Formula	Symmetry	Case	Functional	Remark	Result
amorphous Al₀.₅₅Si₀.₄₅OxNy (N/(N+O) = 0.14)	-	-	ML-HSE06	a learned potential made the glass	estimated energy gap including band tails 4.7 eV
YNbC2	R-3m	(10-14) surface	ML-r²SCAN+rVV10	-	E_vac − EF 3.8 eV
Rb6Mg5Te4P6S19	P21	-	ML-r²SCAN+rVV10	-	formation energy per atom -1.0 eV atom⁻¹
monolayer MoS2 on ZrC(100)	-	-	ML-r²SCAN+rVV10 with HSE06 band edges	this method failed a lab check	φBn 0.2 eV
CaSi₂O₅	P1̄, triclinic	-	ML-r2SCAN	-	conduction-band effective mass 0.5 mₑ
SrLuFeCO₆	Cmcm, orthorhombic	-	ML-r²SCAN+U	-	shear elastic modulus 59 GPa
SrV₂F₁₂	P1̄, triclinic	-	ML-HSE06	-	estimated band gap 4.9 eV
CaMn₂Al₆	P4/mmm, tetragonal	-	ML-r2SCAN	-	shear elastic modulus 52 GPa
Pb₅Ce₄Sn₂Te₁₁Se₂	P4̄3m, cubic	-	ML-r2SCAN	-	bulk modulus K 39 GPa
P2/c ZnWO4(010) on Fd-3m La2Zr2O7(110)	-	-	ML-r²SCAN+rVV10 with HSE06 band edges	-	valence band lineup (film measured from the substrate) -0.6 eV
KNa₄Mg₃AlH₁₄	Cc, monoclinic	-	ML-r2SCAN	without LO-TO splitting	highest optical phonon frequency at Γ 1625 cm-1
norsethite BaMg(CO₃)₂	R3̄c, rhombohedral	ruthenium substituting for magnesium (RuMg)	ML-HSE06	further charges may be stable	ε(0/-) − Ev 4.9 eV